Estimates for ideal, clean interfaces

1. Fm-3m Ag(100) on F-43m InP(110): ML-predicted r²SCAN+rVV10 (remark: this method failed a lab check: work of separation) separation work 1.27 J m-2